## Ba3UN4 [Pmn21, No. 31]
ML-DFT (r2SCAN) results
volume per atom: 22.3 Å³ per atom

## Mg4In5Cu3 [P31m]
ML-DFT (r2SCAN) results
unscreened Drude ħω_p: 6.09 eV

## ScHf3Ni12 [P4/mmm, No. 123]
ML-DFT (r2SCAN) results
energy of the lowest plasmon mode: 14.3 eV

## Ga2SiTe [I-42d, No. 122]
ML-r²SCAN+rVV10 results
speed of sound (transverse waves): 2.74 km/s

## Ca2Te3O8 [Fd-3m, No. 227]
ML-r²SCAN+rVV10 results
crystal binding energy relative to isolated atoms: 4.50 eV/atom

## BaMg2CrN4 [Pmn21, No. 31]
ML-hybrid DFT (HSE06) results
refraction index: 2.33

## CaW3N4 [Pmma, No. 51]
ML-DFT (r2SCAN) results
modulus of elasticity in tension: 411 GPa

## Tl2AcNp3O12 [C2/m, No. 12]
ML-r²SCAN+U results
largest spin magnetic moment in an atom-centered sphere: 1.07 μB